| crystal | space group | case | method | median mean free path (MFP) of heat-conducting phonons [nm] |
|---|---|---|---|---|
| Cu2Cr(PO4)2 | P21/c | at 300 K | ML-r2SCAN+U | 34.4 |
| Mg2PbTiSe5 | Cmc21 | at 300 K | ML-r2SCAN+rVV10 | 5.8 |
| Pb2CoTeO6 | R-3 | at 300 K | ML-r2SCAN+U | 2.13 |
| Rb5NpNiTeO9 | P1 | at 300 K | ML-r2SCAN | 13.1 |
| HgPbO2 | I41/amd | at 300 K | ML-r2SCAN | 11.5 |
| C14H12Cr3Br2O12 | P-1 | at 300 K | ML-r2SCAN+rVV10 | 11.6 |
| Cs2PdBi2 | Cmcm | at 300 K | ML-r2SCAN | 8.0 |
| BaSr3V4O14 | P21/m | at 300 K | ML-r2SCAN | 9.2 |
| CsPrP4O12 | P21 | at 300 K | ML-r2SCAN+U | 13.1 |
| BaCaMgAsP | Cmc21 | at 300 K | ML-r2SCAN+rVV10 | 35.3 |
| Cu3As2O8 | P-1 | at 300 K | ML-r2SCAN | 29.6 |
| K3Rb9Al4As8 | P-1 | at 300 K | ML-r2SCAN+rVV10 | 11.0 |
| Cs4Na2CuSi2O8 | P42/mnm | at 300 K | ML-r2SCAN | 15.9 |
| Y2PdS5 | Pnma | at 300 K | ML-r2SCAN | 29.8 |
| MgSiS3 | C2/m | at 300 K | ML-r2SCAN+rVV10 | 30.5 |
| SnF4 | I41/a | at 300 K | ML-r2SCAN+U | 13.4 |
| SrGa4O7 | F-43m | at 300 K | ML-r2SCAN | 10.1 |
| Zn2AlCr3Te8 | R-3m | at 300 K | ML-r2SCAN | 145 |
| RbScZnTe3 | P212121 | at 300 K | ML-r2SCAN+rVV10 | 14.8 |
| K2Co3As2O8(OH)2 | C2/m | at 300 K | ML-r2SCAN+U | 16.8 |
| Er2Ti2O7 | Fd-3m | at 300 K | ML-r2SCAN | 2.87 |
| SrB5O7F3 | Cmc21 | at 300 K | ML-r2SCAN | 2.90 |
| Gd3Tb5O12 | I-43m | at 300 K | ML-r2SCAN | 100 |
| ZnFeIn2Ga2O7N | P3m1 | at 300 K | ML-r2SCAN | 104 |